# A fitted model's guesses for materials that may not exist (not calculations)

Calculations on HgCdZrF7 (Amm2) with ML-DFT-r2SCAN yield a formation energy of -3.0 eV/atom.